Machine-learning estimates for materials that may not exist (not first-principles results)

With ML-r²SCAN, we obtain for MgGaZnGe (Pm) a daylight transmittance of a 10 nm film of 9.7 %. With ML-r²SCAN, we obtain for Cu2CdGeS4 (I-42m) a frequency of the strongest IR mode of 349 cm⁻¹. Calculations on O-site F (F_O) in triclinic BaCa2Si3O9 (P-1) (defect formation energy minimized over growth conditions) with ML-r²SCAN with HSE06 band edges (remark: further charges may be stable) yield a defect formation energy at the valence band maximum (q = -1) of 7.10 eV. Calculations on orthorhombic TiOF2 (Ibam) with ML-r²SCAN+rVV10 shifted to the HSE06 gap yield a n(589 nm) of 1.88. With ML-r²SCAN+U, we obtain for rhombohedral CaMnTi2O6 (R3) a band-gap shift per unit pressure of -24 meV/GPa. Calculations on tetragonal LaScGa2 (P4/mmm) with ML-r²SCAN yield a formation energy per atom including spin-orbit coupling of -0.61 eV/atom. With ML-r²SCAN, we obtain for trigonal CaPdMoO6 (P312) a vibrational zero-point energy of 69.3 meV/atom. With ML-r²SCAN+rVV10 with HSE06 band edges, we obtain for a film of BiO2(100) on RuSe2(100) an Ec(film) - Ec(substrate) of 0.48 eV. With ML-r²SCAN + spin-orbit coupling, we obtain for hexagonal Ba7GeO4(BO3)3Br (P63mc) a r2SCAN-calculated gap including spin-orbit effects of 4.52 eV. With ML-r²SCAN+rVV10, we obtain for hexagonal GaAl2Si2As3 (P63mc) a modulus of elasticity in tension of 124 GPa. Calculations on orthorhombic ZnCaS2 (Pmn21) with ML-r²SCAN yield an electron-polaron binding energy Eb of 49 meV. With ML-r²SCAN+rVV10, we obtain for rhombohedral Al2O3(01-12) on Si(100), fit 4 an interface dipole potential of -1.69 eV.